Machine-learning estimates, not calculations

Task: estimate the surrogate HSE06 result for Cu at an interstitial site in the first coordination shell of the As_Cd substitutional defect in zinc-blende CdTe.
Answer: charge-neutral pair binding energy 1.11 eV

Task: estimate the surrogate HSE06 result for the Co_i-N_i pair in rock-salt MgO.
Answer: charge-conserving binding energy for Co_i(+1) + N_i(-1) → Co_i–N_i(0) 1.12 eV

Q: What does surrogate HSE06 give for Al substituting for Hf and B at a site normally held by Hf on neighbouring sites in o-HfO2 [Pca21]?
A: The E_B (neutral) is 1.25 eV.

Q: What does estimated HSE06 give for the Be_i-Be_i pair in InGaZnO4 [P2/m] (an ordered alloy)?
A: The binding energy (positive if they attract) (Be_i(+2) + Be_i(+2) → Be_i–Be_i(+4)) is -1.12 eV.

Q: What does estimated HSE06 give for the Ca_Al substitutional defect as a nearest neighbour of the F_i defect in corundum (Al2O3)?
A: The binding energy for Ca_Al(-1) + F_i(-1) → Ca_Al–F_i(-2) is 0.23 eV.

Task: estimate the ML-estimated HSE06 result for Zn on Si's site next to Zn on Si's site in β-Si3N4 (remark: shallow levels aren't counted).
Answer: location of ε(-3/-4) above the valence band edge 2.94 eV

Q: What does ML-HSE06 give for a chromium atom at an interstitial site paired with a potassium atom at an interstitial site in α-CaF2 (remark: shallow levels aren't counted)?
A: The transition level above valence band (+3/+2) is 3.76 eV.

Task: estimate the surrogate r2SCAN result for diffusing I interstitials in charge state -1 in WS2 [P63/mmc] (bulk 2H).
Answer: migration barrier 1.06 eV

Task: estimate the surrogate HSE06 result for the Ag_Si substitutional defect and P on the O sublattice side by side in α-quartz SiO2 (remark: shallow levels aren't counted).
Answer: thermodynamic charge transition level (-3/-4) from the valence band 6.7 eV

Task: estimate the ML-HSE06 result for one In atom in place of a host Zr atom in the first coordination shell of one Ta atom in place of a host Zr atom in monoclinic ZrO2.
Answer: neutral binding energy 4.26 eV

Q: What does ML-estimated r2SCAN give for vacancy-assisted Zr on Ga sites (with V_Ga) in the -2 charge state in GaN (wurtzite)?
A: The diffusion barrier is 2.39 eV.

Task: estimate the ML-estimated HSE06 result for the nearest-neighbour pair of one Co atom in an interstitial position and substitutional Cl on the N site in wurtzite AlN.
Answer: neutral binding energy 1 eV